Machine-learning estimates, not calculations

crystal; space group; system; theory; remark; result
3C-SiC; -; diffusing Co interstitials with charge 0; ML-predicted r2SCAN; -; hopping barrier for long-range diffusion 1.79 eV
beta-Ga2O3; -; nearest-neighbor pair of scandium replacing a gallium atom and arsenic in place of one oxygen atom; surrogate HSE06; shallow levels aren't counted; +5/+3 level, VBM-referenced 1.02 eV
α-GaN; -; Na at a Ga site paired with Sr replacing a Ga atom; ML-HSE06; -; Fermi-level-dependent binding energy at the valence band's top 1.12 eV
HfSiO4; I41/amd; Ag on Si's site next to Na on Hf's site; surrogate HSE06; shallow levels aren't counted; thermodynamic charge transition level (-1/-2) from the valence band 1.61 eV
α-Al2O3; -; C_Al-Na_i complex; ML-predicted HSE06; -; energy lowering upon pairing, C_Al(-3) + Na_i(0) → C_Al–Na_i(-3) 3.71 eV
A-type La2O3; -; N on O's site next to Si on La's site; estimated HSE06; -; pair binding energy (N_O(+4) + Si_La(+1) → N_O–Si_La(+5)) 1.07 eV
polar orthorhombic HfO2; -; Nb on Hf's site next to interstitial Hf; estimated HSE06; -; charge-conserving binding energy for Nb_Hf(-1) + Hf_i(0) → Nb_Hf–Hf_i(-1) 1.54 eV
3C-GaP; -; Y_Ga substitutional defect and C occupying one P site side by side; ML-HSE06; shallow levels aren't counted; ε(0/-1) above the valence band maximum 0.06 eV
rutile TiO2; P42/mnm; single Cu atom replacing Ti adjacent to the Ti_O substitutional defect; ML-estimated HSE06; shallow levels aren't counted; ε(+1/-1) − E_V 2.84 eV
Hf0.5Zr0.5O2 in hafnia's polar orthorhombic form, with Hf and Zr in alternate (001) planes; -; La on Hf's site next to Zr on O's site; ML-estimated HSE06; shallow levels aren't counted; thermodynamic +5/+3 level above the valence band 2.51 eV
bulk 2H-WS2; -; Cd on W's site next to Mg on W's site; estimated HSE06; shallow levels aren't counted; transition level above valence band (0/-1) 0.44 eV
rhombohedral LaAlO3; R-3c; 1NN complex of the Si-on-La substitution with one Sb atom in place of a host Al atom; estimated HSE06; -; binding energy for Sb_Al(0) + Si_La(+1) → Sb_Al–Si_La(+1) 0.94 eV